Predictions of a model fitted to DFT for possibly hypothetical materials (not first-principles results):

| Formula | Space group | Functional | Electrical resistivity at 300 K [μΩ cm] |
|---|---|---|---|
| ThCu2In | #123 | ML-r2SCAN meta-GGA | 21.6 |